# Output of a DFT surrogate for possibly hypothetical materials (not calculations)

crystal & symmetry & functional & intrinsic resistivity at 300 K [μΩ·cm] \\
\hline
TiZr$_{3}$ & P$\bar{4}$m2, tetragonal & ML-r²SCAN & 80 \\
Co$_{8}$Au & I4/mmm, tetragonal & ML-r²SCAN & 4.16 \\
Sr$_{5}$Cd$_{3}$CuAu & Cm, monoclinic & ML-r²SCAN & 46.1 \\
TaV$_{2}$Sn$_{2}$C$_{2}$ & Pm, monoclinic & ML-r²SCAN & 24.7 \\
CeCuPH & P$\bar{3}$m1, trigonal & ML-r²SCAN & 50 \\
GdCoAg$_{5}$ & P4/mmm, tetragonal & ML-GGA-PBEsol & 16.5 \\
Nb$_{16}$Ga$_{8}$SiC$_{7}$ & Cmcm, orthorhombic & ML-PBEsol+SOC & 76 \\
MgNi6In8 & C2/m & ML-PBEsol+SOC & 11.8 \\